Surrogate-model predictions

An iron interstitial neighboring a strontium atom occupying a cerium lattice site in ceria (cerium dioxide) in Fm-3m, no. 225 was studied in ML-DFT-HSE06, where its pairing energy (> 0 is attractive) for neutral defects equals 4.66 eV.

A nickel interstitial neighboring a nickel interstitial in aluminum nitride was studied in ML-predicted DFT-HSE06, where its pairing energy (> 0 is attractive) for Ni_{i} (q = 0) + Ni_{i} (q = 0) → (Ni_{i}–Ni_{i}) (q = 0) equals 0.46 eV.

Within surrogate DFT-HSE06, a tantalum atom occupying a gallium lattice site neighboring a tin atom occupying a gallium lattice site in gallium(III) arsenide is found to have a pairing energy (> 0 is attractive) for Sn_{Ga} (q = +1) + Ta_{Ga} (q = +1) → (Sn_{Ga}–Ta_{Ga}) (q = +2) of -0.23 eV.

Within ML-DFT-HSE06, a vacant silicon site neighboring a tin atom occupying a silicon lattice site in alpha-quartz silicon dioxide in P3_221, no. 154 is found to have a pairing energy (> 0 is attractive) for Sn_{Si} (q = 0) + Va_{Si} (q = 0) → (Sn_{Si}–Va_{Si}) (q = 0) of 1.53 eV.

A lithium interstitial neighboring a vacant gallium site in gallium(III) nitride was studied in ML-DFT-HSE06, where its pairing energy (> 0 is attractive) for Fermi energy at the conduction band edge equals 3.37 eV.

A hydrogen interstitial neighboring a tantalum atom occupying a gallium lattice site in gallium antimonide was studied in ML-estimated DFT-HSE06, where its pairing energy (> 0 is attractive) for Ta_{Ga} (q = 0) + H_{i} (q = -1) → (Ta_{Ga}–H_{i}) (q = -1) equals 0.24 eV.

Within estimated DFT-HSE06, a niobium atom occupying a cadmium lattice site neighboring an indium atom occupying a cadmium lattice site in cadmium telluride is found to have a pairing energy (> 0 is attractive) for neutral defects of 0.07 eV.

Within ML-predicted DFT-HSE06, a vanadium interstitial neighboring a magnesium atom occupying a gallium lattice site in gallium(III) phosphide is found to have a pairing energy (> 0 is attractive) for Fermi energy at the conduction band edge of 0.25 eV.

A tungsten atom occupying a germanium lattice site neighboring an antimony atom occupying a germanium lattice site in rutile germania in P4_2/mnm, no. 136 was studied in ML-estimated DFT-HSE06, where its pairing energy (> 0 is attractive) for Sb_{Ge} (q = +1) + W_{Ge} (q = 0) → (Sb_{Ge}–W_{Ge}) (q = +1) equals 0.14 eV.

A phosphorus atom occupying an oxygen lattice site neighboring a gallium atom occupying an aluminum lattice site in theta-aluminum oxide in C2/m, no. 12 was studied in surrogate DFT-HSE06, where its pairing energy (> 0 is attractive) for Ga_{Al} (q = 0) + P_{O} (q = +3) → (Ga_{Al}–P_{O}) (q = +3) equals 0.33 eV.

A germanium atom occupying a silicon lattice site neighboring a cadmium atom occupying a carbon lattice site in 4H-silicon carbide was studied in estimated DFT-HSE06, where its pairing energy (> 0 is attractive) for Fermi energy at the valence band edge equals 0.11 eV.

Within ML-estimated DFT-HSE06, Be on B's site next to In on B's site in h-BN in P63/mmc is found to have a pairing energy (> 0 is attractive) for Fermi energy at mid-gap of 0.07 eV.

Within ML-predicted DFT-HSE06, a vacant oxygen site neighboring an antimony atom occupying a lanthanum lattice site in hexagonal lanthana in P-3m1, no. 164 is found to have a pairing energy (> 0 is attractive) for Sb_{La} (q = -2) + Va_{O} (q = 0) → (Sb_{La}–Va_{O}) (q = -2) of 1.09 eV.

A nickel interstitial neighboring a nitrogen substitutional in carbon in Fd-3m, no. 227 was studied in ML-predicted DFT-HSE06, where its pairing energy (> 0 is attractive) for Fermi energy at the valence band edge equals -1.05 eV.

Within ML-estimated DFT-HSE06, an indium atom occupying a hafnium lattice site neighboring an aluminum atom occupying a hafnium lattice site in ferroelectric orthorhombic hafnia is found to have a pairing energy (> 0 is attractive) for Fermi level at the host's own trapped hole's level of 1.09 eV.

Within surrogate DFT-HSE06, a fluorine interstitial neighboring an arsenic atom occupying a germanium lattice site in zinc-blende SiGe (an ordered alloy) is found to have a pairing energy (> 0 is attractive) for Fermi energy at the conduction band edge of 0.47 eV.